Estimated by a model fitted to DFT

| Compound | Theory | Remark | Work of separation W$_{sep}$ [J/m²] |
|---|---|---|---|
| I4/m Zr5Te4(100) on Pa-3 SrN2O6(110) | ML-r²SCAN+rVV10 | this method failed a lab check: work of separation | 0.7 |